Estimates, from a fitted model

Columns: ML-estimated direct gap [electron volts]; ML-estimated band gap E_g [eV]
cadmium copper oxide (Cd₀.₉₃Cu₀.₀₇O) | 1.80 2.3
PbS2 | 1.51 1.1
barium cadmium oxide (BaCd₃O₄) | 2.20 2.4
Li₂ZrSiO₅ (No. 14) | 6.35 6.3
Ta₀.₃₆Hf₀.₆₄N₀.₅O₁.₅ | 2.92 2.5
strontium titanium copper selenide (SrTiCuSe₃) | 0.80 0.61
GaSiAgS₄ | 3.82 3.4
In32Rh6Se21 (P31m) | 1.10 1.0
Rb8PbO6 | 2.61 2.1
Ge₃P₄ | 1.31 1.2
Si6Sb | 1.04 0.8
Ca7SiN6 (Pbcn) | 2.70 2.4
Co₃BO₆ | 1.95 1.7
LaSeBr (No. 62) | 3.02 2.9
Br7C4H16N2Sb2Tl2 | 3.48 2.7
CsBaSbS₄ | 3.00 2.7
LaSI | 3.38 3.5
ZrMoS4 | 0.95 1.0
cobalt indium sulfide (Co₂In₂S₅) (No. 164) | 1.27 1.5
lanthanum bismuth sulfide (La₀.₇Bi₁.₃S₃) (No. 12) | 1.56 1.1
SrHoCu₀.₉Ag₀.₁Se₃ | 2.24 2.0
BaAg2SiSe4 | 1.85 1.8
calcium europium fluoride (Ca₀.₉₇Eu₀.₀₃F₂) | 9.13 8.8
MgCrCl5 | 3.61 2.7